## amorphous SiO2/HfO2 with a mixed-oxide dipole layer (50% Nb, 50% Pr)
ML-r2SCAN results
remark: a learned potential made the glass; this method failed a lab check; the HfO2 is largely crystalline
ΔVth: -0.338 V